Estimated by a model fitted to DFT

Compound & Space group & System & Theory & Remark & Result \\
\hline
diamond-cubic germanium & Fd$\bar{3}$m, cubic & boron–lanthanum defect pair ($\mathrm{B_{Ge}}$–$\mathrm{La_{Ge}}$) & surrogate DFT-HSE06 & shallow levels aren't counted & E(0/−1) - E$_{VBM}$ 0.34 eV \\
hafnium dioxide (HfO$_2$) & Pca2$_1$, orthorhombic & arsenic–fluorine defect pair ($\mathrm{As_{O}}$–$\mathrm{F_{O}}$) & estimated DFT-HSE06 & shallow levels aren't counted & E(+6/+4) - E$_{VBM}$ 1.49 eV \\